Machine-learning estimates for real and hypothetical materials:

We ran ML-r²SCAN+rVV10 with HSE06 band edges on Ba2Nb5O9 (001) on top of BaTiF6 (10-10) (remark: this method failed a lab check) and found that its electron barrier is 0.49 eV.
When δ-NbN (100) on top of MgGeAs2 (001) is calculated with ML-r²SCAN+rVV10 with HSE06 band edges (remark: this method failed a lab check), the electron barrier is 1.16 eV.
When δ-NbN (100) on top of NaBr (100) is calculated with ML-r²SCAN+rVV10 with HSE06 band edges (remark: this method failed a lab check), the electron barrier is 0.99 eV.
When YIr2 (111) on top of Mg2GeO4 (110) is calculated with ML-r²SCAN+rVV10 with HSE06 band edges (remark: this method failed a lab check), the electron barrier is 1.21 eV.
When TiAl (001) on top of RbNdS2 (10-14) is calculated with ML-r²SCAN+rVV10 with HSE06 band edges (remark: this method failed a lab check; 4f levels left out), the electron barrier is 0.22 eV.
When ZrPtGe (001) on top of K3As (10-10) is calculated with ML-r²SCAN+rVV10 with HSE06 band edges (remark: this method failed a lab check), the electron barrier is -0.20 eV.
When P6/mmm LaGa2(0001) on P21/c Ba2Bi2O5(011) is calculated with ML-r²SCAN+rVV10 with HSE06 band edges (remark: this method failed a lab check), the electron barrier is 0.10 eV.
When Cu (110) on top of LuNiSb (110) is calculated with ML-r²SCAN+rVV10 with HSE06 band edges (remark: this method failed a lab check), the electron barrier is 0.28 eV.
When CoSi (100) on top of Mg3P2 (110) is calculated with ML-r²SCAN+rVV10 with HSE06 band edges (remark: this method failed a lab check), the electron barrier is 0.62 eV.
When PdCu3 (110) on top of Li2S (110), fit 3 is calculated with ML-r²SCAN+rVV10 with HSE06 band edges (remark: this method failed a lab check), the electron barrier is 1.72 eV.
When TiC (100) on top of SnO (001) is calculated with ML-r²SCAN+rVV10 with HSE06 band edges (remark: this method failed a lab check), the electron barrier is -0.20 eV.
When Pnma NiSi(001) on I-42d CuBSe2(101) is calculated with ML-r²SCAN+rVV10 with HSE06 band edges (remark: this method failed a lab check), the electron barrier is 1.66 eV.
When P63/mmc Nb2AlC(0001) on Pna21 CdP2(100) is calculated with ML-r²SCAN+rVV10 with HSE06 band edges (remark: this method failed a lab check), the electron barrier is 0.93 eV.
When P6/mmm TaB2(10-11) on Fm-3m CaO(100) is calculated with ML-r²SCAN+rVV10 with HSE06 band edges (remark: this method failed a lab check), the electron barrier is 2.10 eV.
When NiSb2 (101) on top of MgSe2 (110) is calculated with ML-r²SCAN+rVV10 with HSE06 band edges (remark: this method failed a lab check), the electron barrier is 1.41 eV.
When Pm-3n V3Si(100) on Fm-3m RbCl(100) is calculated with ML-r²SCAN+rVV10 with HSE06 band edges (remark: this method failed a lab check), the electron barrier is 1.34 eV.
We ran ML-r²SCAN+rVV10 with HSE06 band edges on YSi (111) on top of Cu2ZnSnSe4 (100) (remark: this method failed a lab check) and found that its electron barrier is 0.07 eV.
When ScPt (110) on top of CaMnO3 (100) is calculated with ML-r²SCAN+rVV10 with HSE06 band edges (remark: this method failed a lab check), the electron barrier is -0.09 eV.
We ran ML-r²SCAN+rVV10 with HSE06 band edges on Fm-3m TiC(100) on Pnma SrZnO2(101) (remark: this method failed a lab check) and found that its electron barrier is 1.34 eV.
When Ti2InN (0001) on top of triclinic HfZrO4 (101) [baddeleyite (-101)] is calculated with ML-r²SCAN+rVV10 with HSE06 band edges (remark: this method failed a lab check), the electron barrier is 0.77 eV.
When NiAl (111) on top of triclinic HfZrO4 (001) [baddeleyite (001)] is calculated with ML-r²SCAN+rVV10 with HSE06 band edges (remark: this method failed a lab check), the electron barrier is 1.08 eV.
When Pd (100) on top of HgCdTe2 (100) [zincblende (110)] is calculated with ML-r²SCAN+rVV10 with HSE06 band edges (remark: this method failed a lab check), the electron barrier is -0.31 eV.
When Ag (111) on top of SrTiO3 (100) is calculated with ML-r²SCAN+rVV10 with HSE06 band edges (remark: this method failed a lab check), the electron barrier is 0.24 eV.
We ran ML-r²SCAN+rVV10 with HSE06 band edges on TaNi3 (100) on top of BaO (100), fit 2 (remark: this method failed a lab check) and found that its electron barrier is 0.24 eV.